Estimates for ideal, clean interfaces

ML-estimated r²SCAN+rVV10 run on Ta3B2 (110)/MgPd (110) junction finished: work of separation = 3.73 J/m^2
ML-estimated r²SCAN+rVV10 run on Ir (110)/SnNb2O6 (11-1) junction (remark: this method failed a lab check: work of separation) finished: work of separation = 1.71 J/m^2
ML-estimated r²SCAN+rVV10 run on HfW2 (100)/GeS (001) junction (remark: this method failed a lab check: work of separation) finished: work of separation = 3.27 J/m^2
ML-estimated r²SCAN+rVV10 run on SrS (100)/Cu2HgSiTe4 (001) junction finished: work of separation = 0.64 J/m^2
ML-estimated r²SCAN+rVV10 run on hexagonal CuAlO2 (10-10)/InS (100) junction finished: work of separation = 0.49 J/m^2
ML-estimated r²SCAN+rVV10 run on Ta (100)/LuRh2 (100) junction finished: work of separation = 5.07 J/m^2
ML-estimated r²SCAN+rVV10 run on V (110)/cubic CdS (110) junction (remark: this method failed a lab check: work of separation) finished: work of separation = 2.65 J/m^2
ML-estimated r²SCAN+rVV10 run on Co2MnSi (110)/NiGe (101) junction finished: work of separation = 3.35 J/m^2
ML-estimated r²SCAN+rVV10 run on Nb3Ge (111)/TiRe (111) junction finished: work of separation = 6.42 J/m^2
ML-estimated r²SCAN+rVV10 run on Ti2GaN (0001)/Ni3Sn4 (100) junction finished: work of separation = 3.92 J/m^2
ML-estimated r²SCAN+rVV10 run on ZrGe2 (010)/NaCl (100) junction (remark: this method failed a lab check: work of separation) finished: work of separation = 0.88 J/m^2
ML-estimated r²SCAN+rVV10 run on Fm-3m NbC(100) on Pnnm CaBr2(010) (remark: this method failed a lab check: work of separation) finished: work of separation = 0.36 J/m^2